Output of a DFT surrogate (not first-principles results).

Au3Hg2Cu3 [Pmmn, no. 59]; ML-r2SCAN meta-GGA; resistivity at 300 K 8.6 μΩ cm